Surrogate-model predictions for possibly hypothetical materials.

We ran ML-PBEsol on InMg3 (space group No. 139) and found that its resistivity at 300 K is 6.1 μΩ cm. When the (100) surface of Nd2MgNiO6 (space group P21/c) is calculated with ML-r²SCAN, the surface energy is 1.65 J/m². We ran ML-r²SCAN on Pt2Si on top of c-BN(001) and found that its interface energy is 4.19 J/m². When S on N's site in Ca3VN3 (space group Cmcm) is calculated with ML-DD-RSH-CAM (remark: further charges may be stable), the transition level above valence band (+1/0) is 0.99 eV. When aluminum on the magnesium site in MgBaAsF (space group No. 129) is calculated with ML-HSE06 (remark: further charges may be stable), the transition level above valence band (+1/0) is 2.17 eV. We ran ML-r²SCAN on HfTi2Ru3 (space group P4/mmm) and found that its predicted band gap is 0.00 eV. We ran ML-r²SCAN on the Al2Ga2Er(100) surface (space group No. 139) and found that its work function is 4.10 eV. We ran ML-r²SCAN on PdHo2Ge6 (space group No. 38) and found that its resistivity at 300 K is 41.2 μΩ cm. When Ca3SeTe2 (space group No. 71) is calculated with ML-r²SCAN, the static dielectric constant is 11.6. When a neutral Ru vacancy in HfRu4Si2 (space group Pnnm) (Ru-rich) is calculated with ML-r²SCAN, the formation energy is 1.48 eV. We ran ML-r2SCAN+rVV10 with HSE06 band edges on a film of hexagonal MoN(11-20) on cubic BeS(100) (remark: this method failed a lab check) and found that its electron barrier is 1.91 eV. We ran ML-r2SCAN+rVV10 with HSE06 band edges on the monolayer SnSe2/Al(100) interface (remark: this method failed a lab check) and found that its electron barrier is 0.29 eV.